Q: What does ML-r²SCAN+rVV10 give for Ru(0001) on a C-terminated Ti3AlC(111) substrate (remark: this method failed a lab check)?
A: The work of separation is 5.41 J/m².

Task: estimate the ML-r²SCAN+rVV10 result for W(110) on a MoB2(01−12) substrate (remark: this method failed a lab check).
Answer: work of separation 4.64 J/m²

Q: What does ML-r²SCAN+rVV10 give for V(110) on a TaSi2(10−11) substrate (remark: this method failed a lab check)?
A: The work of separation is 4.49 J/m².

Q: What does ML-r²SCAN+rVV10 give for NiAl(110) on a Sr-terminated SrSnO3(010) substrate (remark: this method failed a lab check)?
A: The work of separation is 1.01 J/m².

Task: estimate the ML-r²SCAN+rVV10 result for AgMg(110) on a BaO-terminated BaZrO3(001) substrate (remark: this method failed a lab check).
Answer: work of separation 0.71 J/m²

Task: estimate the ML-r²SCAN+rVV10 result for Co(0001) on ZrSi(210) (FeB structure) (remark: this method failed a lab check).
Answer: work of separation 3.51 J/m²

Task: estimate the ML-r²SCAN+rVV10 result for Y(0001) on a Ta3N5(110) substrate (remark: this method failed a lab check).
Answer: work of separation 2.88 J/m²

Q: What does ML-r²SCAN+rVV10 give for CuAu(101) on a KTaO3(110) substrate (remark: this method failed a lab check)?
A: The work of separation is 0.71 J/m².

Q: What does ML-r²SCAN+rVV10 give for TiAl(101) on ZrC(001) (rock salt structure) (remark: this method failed a lab check)?
A: The work of separation is 2.63 J/m².

Task: estimate the ML-r²SCAN+rVV10 result for TiAl(101) on a CaWO4(112) substrate (remark: this method failed a lab check).
Answer: work of separation 1.27 J/m²

Task: estimate the ML-r²SCAN+rVV10 result for Nb(110) on C-ended WC(0001) (tungsten carbide structure) (remark: this method failed a lab check).
Answer: work of separation 6.59 J/m²

Task: estimate the ML-r²SCAN+rVV10 result for Cu(001) on a RuB2(210) substrate (remark: this method failed a lab check).
Answer: work of separation 3.23 J/m²

Task: estimate the ML-r²SCAN+rVV10 result for Pt(111) on MgTiO3(0001) (ilmenite structure) (remark: this method failed a lab check).
Answer: work of separation 0.88 J/m²

Q: What does ML-r²SCAN+rVV10 give for In(101) on a MoO3(100) substrate (remark: this method failed a lab check)?
A: The work of separation is 0.72 J/m².

Q: What does ML-r²SCAN+rVV10 give for Pt(111) on a W2B(101) substrate (remark: this method failed a lab check)?
A: The work of separation is 5.24 J/m².

Task: estimate the ML-r²SCAN+rVV10 result for CoAl(110) on a HfN(001) substrate (remark: this method failed a lab check).
Answer: work of separation 3.07 J/m²

Task: estimate the ML-r²SCAN+rVV10 result for Cr(110) on ZnO(10−10) (wurtzite structure) (remark: this method failed a lab check).
Answer: work of separation 2.34 J/m²

Task: estimate the ML-r²SCAN+rVV10 result for CoAl(110) on TiO2-ended BaTiO3(001) (cubic perovskite structure) (remark: this method failed a lab check).
Answer: work of separation 1.71 J/m²

Task: estimate the ML-r²SCAN+rVV10 result for Cd(0001) on a LaAlO3(11−20) substrate (remark: this method failed a lab check).
Answer: work of separation 0.63 J/m²

Task: estimate the ML-r²SCAN+rVV10 result for Pb(111) on an α-cristobalite-structured SiO2(111) substrate (remark: this method failed a lab check).
Answer: work of separation 0.39 J/m²

Q: What does ML-r²SCAN+rVV10 give for Sr(111) on MgO(001) (rock salt structure) (remark: this method failed a lab check)?
A: The work of separation is 0.38 J/m².

Task: estimate the ML-r²SCAN+rVV10 result for Ir(001) on a La2SiO5(100) substrate (remark: this method failed a lab check).
Answer: work of separation 1.46 J/m²

Task: estimate the ML-r²SCAN+rVV10 result for Co(0001) on a polar orthorhombic hafnia-structured HfO2(100) substrate (remark: this method failed a lab check).
Answer: work of separation 1.45 J/m²

Task: estimate the ML-r²SCAN+rVV10 result for Ga(010) on a Sc2Si2O7(110) substrate (remark: this method failed a lab check).
Answer: work of separation 0.54 J/m²